## tetragonal Ba3Sr15TaIn8Si (#81)
ML-r2SCAN results
absorptive part ε2 of the interband dielectric function averaged from 800 to 2500 nm: 26

## monoclinic Ba4AuAg2 (#12)
ML-r2SCAN results
absorptive part ε2 of the interband dielectric function averaged from 800 to 2500 nm: 28